Estimates for ideal, clean interfaces

| Crystal | Theory | Remark | Work of separation [J/m²] |
|---|---|---|---|
| MgGeP<sub>2</sub>(110) (I-42d) covered by Cu(100) (Fm-3m) | ML-r²SCAN+rVV10 | this method failed a lab check: work of separation | 1.92 |
| MgH<sub>2</sub>(110) (P4<sub>2</sub>/mnm) covered by Cu<sub>2</sub>SnTe<sub>3</sub>(010) (Imm2) | ML-r²SCAN+rVV10 | this method failed a lab check: work of separation | 0.37 |
| Zn<sub>2</sub>SnO<sub>4</sub>(101) (Imma) [spinel (111)] covered by MoTe<sub>2</sub>(001) (P2<sub>1</sub>/m) | ML-r²SCAN+rVV10 | this method failed a lab check: work of separation | 0.76 |
| SrN<sub>6</sub>(113) (Fddd) covered by Ag(111) (Fm-3m) | ML-r²SCAN+rVV10 | this method failed a lab check: work of separation | 0.48 |
| R-3m NiCl2(0001) on Fd-3m ZnCr2O4(110) | ML-r²SCAN+rVV10 | - | 0.3 |
| P63/mmc Nb2AlC(0001) on P-421c Pd4Se(001) | ML-r²SCAN+rVV10 | - | 5.1 |
| RbLuO<sub>2</sub>(10-14) (R-3m) covered by Ti<sub>2</sub>AlN(0001) (P6<sub>3</sub>/mmc) | ML-r²SCAN+rVV10 | this method failed a lab check: work of separation | 0.95 |
| Zr<sub>5</sub>Te<sub>4</sub>(100) (I4/m) covered by Y<sub>3</sub>Ge<sub>5</sub>(011) (Fdd2) | ML-r²SCAN+rVV10 | - | 1.06 |
| Sb(0001) bonded to PbWO<sub>4</sub>(001) | ML-r²SCAN+rVV10 | this method failed a lab check: a work of adhesion's change between two substrates | 0.31 |
| I4/mcm Mo5Si3(101) on R-3m RbHoO2(0001) | ML-r²SCAN+rVV10 | this method failed a lab check: work of separation | 0.46 |
| Bi<sub>2</sub>O<sub>2</sub>Se(101) (I4/mmm) covered by Th<sub>3</sub>N<sub>4</sub>(0001) (R-3m) | ML-r²SCAN+rVV10 | - | 1 |
| Pm-3m NbIr3(111) on R-3m MgB9N(0001) | ML-r²SCAN+rVV10 | this method failed a lab check: work of separation | 5.52 |